Estimates for ideal, clean interfaces

ML-predicted r2SCAN+rVV10 gives TiW(110) [bcc (110)] on Pd₂Si(101̄0) a work of separation W_sep of 4.32 J m⁻². ML-predicted r2SCAN+rVV10 gives P63/mcm Sc5Si3(10-10) on P63/mcm Hf5Ge3(10-11) a work of separation W_sep of 3 J m⁻².